Ti₃Ir₃Al₂ (space group No. 166) by ML-DFT-r2SCAN -> reflectance at the dip minimum 46 %
SrCaMgAl (space group No. 216) by ML-DFT-r2SCAN -> reflectance at the dip minimum 55 %
YScBi₄Te₄Pd₄O₈ (space group No. 139) by ML-r2SCAN+rVV10 -> reflectance at the dip minimum 29 %
La₂Ni₃Ge₅ (space group No. 72) by ML-DFT-r2SCAN -> reflectance at the dip minimum 45 %
VTiRh₄Zn₂ (space group No. 123) by ML-DFT-r2SCAN -> reflectance at the dip minimum 52 %
FrCu2F6 (space group I41/amd) by ML-DFT-r2SCAN -> reflectance at the dip minimum 6 %
Sr₈Ca₆Mg₆PdAu₂ (space group No. 123) by ML-DFT-r2SCAN -> reflectance at the dip minimum 49 %
Li2AgSn (space group C2/m) by ML-DFT-r2SCAN -> reflectance at the dip minimum 35 %
ScCu₂GaSi (space group No. 129) by ML-DFT-r2SCAN -> reflectance at the dip minimum 45 %
TiIr₃Si₂ (space group No. 74) by ML-DFT-r2SCAN -> reflectance at the dip minimum 45 %
Hf2WB6 (space group P4/m) by ML-DFT-r2SCAN -> reflectance at the dip minimum 44 %
Zr₈Ti₄₂In₉Rh₂ (space group No. 1) by ML-DFT-r2SCAN -> reflectance at the dip minimum 50 %
Ba₂NiTaO₆ (space group No. 225) by ML-r2SCAN+U -> reflectance at the dip minimum 3 %
Sc3C2F (space group Cmcm) by ML-DFT-r2SCAN -> reflectance at the dip minimum 29 %
Ni7Pt9W14 (space group R3) by ML-DFT-r2SCAN -> reflectance at the dip minimum 56 %
Sc₂Ag₂Sb₂Te₅ (space group No. 6) by ML-r2SCAN+rVV10 -> reflectance at the dip minimum 47 %